Estimated by a model fitted to DFT

* AlN (P63mc), Mo migration by the interstitial mechanism, wurtzite, charge +1: surrogate HSE06 migration barrier 1.81 eV
* 2H-WSe₂, Ca at the W position next to Ta at the W position: ML-predicted HSE06 pairing energy (positive means attraction) for (Ca_W-Ta_W)⁻ from Ca_W⁰ + Ta_W⁻ 0.3 eV
* bixbyite Y₂O₃, Cl hopping between interstitial positions, q = +1: ML-HSE06 migration barrier 1.79 eV
* monoclinic ZrO2 (P21/c), interstitial Be next to interstitial Cr: ML-predicted HSE06 pairing energy (positive means attraction) for neutral defects 0.73 eV
* cubic BAs, Ba at the B position next to Sr at the B position: surrogate HSE06 pairing energy (positive means attraction) for neutral defects 0.91 eV
* α-Al₂O₃, C at the O position next to In at the Al position: surrogate HSE06 pairing energy (positive means attraction) for (C_O-In_Al)⁶⁺ from C_O⁶⁺ + In_Al⁰ 0.11 eV
* β-Si₃N₄, B at the Si position next to In at the Si position: estimated HSE06 (remark: shallow levels aren't counted) double acceptor level (-/2-) above E_v 1.71 eV
* rutile SnO₂, C at the O position next to an O monovacancy: estimated HSE06 pairing energy (positive means attraction) for (C_O-V_O)⁶⁺ from C_O⁴⁺ + V_O²⁺ -1.38 eV
* 3C-SiC, Sn hopping between interstitial positions, q = +1: estimated r²SCAN migration barrier 2.98 eV
* sphalerite (ZnS), Fe at the Zn position next to an interstitial K atom: estimated HSE06 (remark: shallow levels aren't counted) donor level (+/0) above E_v 2.76 eV
* monoclinic HfO2 (P21/c), B on Hf's site next to interstitial vanadium (V, which isn't a vacancy): ML-estimated HSE06 pairing energy (positive means attraction) for (B_Hf-vanadiumᵢ)⁴⁺ from B_Hf⁺ + vanadiumᵢ³⁺ 1.32 eV
* 2H-MoS₂ (P6₃/mmc, hexagonal), La at the Mo position next to a Mo monovacancy: ML-predicted HSE06 pairing energy (positive means attraction) for (La_Mo-V_Mo)⁻ from La_Mo⁻ + V_Mo⁰ 1.91 eV
* ordered Hf₀.₅Zr₀.₅O₂ (Pc, monoclinic), As at the Hf position next to an interstitial Fe atom, atomically ordered alloy: ML-predicted HSE06 pairing energy (positive means attraction) for (As_Hf-Feᵢ)⁴⁺ from As_Hf⁺ + Feᵢ³⁺ 0.19 eV
* wurtzite GaN (P63mc), Cl on N's site next to Mn on Ga's site: ML-estimated HSE06 (remark: shallow levels aren't counted) double donor level (2+/+) above E_v 0.7 eV
* bixbyite Sc₂O₃, Sn at the Sc position next to an O monovacancy: ML-estimated HSE06 pairing energy (positive means attraction) for neutral defects 1.78 eV
* TiN (Fm-3m), Co migration by the vacancy mechanism, rock-salt, on N's site, paired with a vacancy of N: ML-r²SCAN migration barrier 3.57 eV